Estimates, from a fitted model

Columns: ML-estimated volume modulus [GPa]; ML-estimated thermal conductivity [W/(m K)]; ML-estimated melting point T_m [kelvins]
LaMn0.9Ga0.1O3 (Pnma) is 135 4.46 2006
Ba5P4H2F32 is 36.2 1.26 654
Tm2Ce (P6/mmm) is 35.3 9.1 1403
Ca0.84Y0.16F2.22 is 84 3.16 1426
CoBiBrO2 (I4/mmm) is 48.3 1.57 1149
ZrClO is 40.7 4.40 1363
CuTbSb is 74 7.1 1706
CoBr2O6 is 23.9 2.49 583
AsF0.1FeNdO0.9 is 96 3.18 1775
GaH3 is 8.8 6.0 233
Ga6P is 59 16.7 544
HoN3SiZn is 172 4.79 1899
Mn2La3O7 is 129 2.76 1980
Hg2V2SrO8 is 76 1.27 1189
Li2SiNi is 75 56 1199
BaAlBrF4 is 41.8 1.46 983
PbPO2Br is 41.1 0.90 881
N0.02C0.98 is 243 457 2139
VGaH4O6 is 45.0 2.16 711
Ba2RhO2Cu2S2 is 74 1.41 1483
OsMo3Sn3O14 is 115 3.61 1389
AgTaBr4O is 18.8 0.419 643
Cd6Ba3Si4TeO20 is 100 1.69 1726
ZrAl0.98Co1.02 is 137 10.6 1671